Estimated by a model fitted to DFT

| formula | functional | remark | work of separation [J/m²] |
|---|---|---|---|
| P6/mmm ThNi2(10-10) on Pnma Sb2S3(101) | estimated r2SCAN+rVV10 | this method failed a lab check: work of separation | 2.58 |
| tetragonal Zr3Te(110) on perovskite LaRhO3(001) | estimated r2SCAN+rVV10 | this method failed a lab check: work of separation | 5.66 |
| cubic HfRu(110) on monoclinic V2Se9(110) | estimated r2SCAN+rVV10 | this method failed a lab check: work of separation | 2.62 |
| Ga(010) bonded to InTaO4(010) | estimated r2SCAN+rVV10 | this method failed a lab check: a work of adhesion's change between two substrates | 1.31 |
| rhombohedral NaYS2(0001) on tetragonal BaHI(001) | estimated r2SCAN+rVV10 | - | 0.19 |
| Pnma Pt2Ge3(100) on Fm-3m NdSe(100) | estimated r2SCAN+rVV10 | - | 1.84 |
| antiperovskite Ti3InN(111) on hcp Os(0001) | estimated r2SCAN+rVV10 | - | 5.15 |
| α-Pt2Si(100) on rhombohedral NaRhO2(10-14) | estimated r2SCAN+rVV10 | this method failed a lab check: work of separation | 1.57 |
| P-31m Ta2N(11-2-1) on Cmcm CrB(010) | estimated r2SCAN+rVV10 | - | 5.99 |
| F-43m AlP(111)A on P-3m1 CaCd2As2(0001) | estimated r2SCAN+rVV10 | - | 0.88 |
| Sr(001) bonded to MoB(110) | estimated r2SCAN+rVV10 | this method has passed no lab check, and failed one on pairs that react | 1.94 |
| P4/mbm V3B2(100) on R-3m Ba3V2O8(01-15) | estimated r2SCAN+rVV10 | this method failed a lab check: work of separation | 2.16 |